Estimated by a model fitted to DFT

monoclinic NbSb2(10-1) on a hexagonal LaGa2(0001) substrate by ML-predicted r2SCAN+rVV10 → work of separation 2.2 J/m²
orthorhombic InI(111) on a cubic Ge(100) substrate by ML-predicted r2SCAN+rVV10 → work of separation 0.67 J/m²
rhombohedral CaSnF6(01-12) on a rhombohedral CaPdF6(01-12) substrate by ML-predicted r2SCAN+rVV10 → work of separation 0.94 J/m²
orthorhombic CaAg(001) on a tetragonal Pt2Si(100) substrate by ML-predicted r2SCAN+rVV10 → work of separation 2.36 J/m²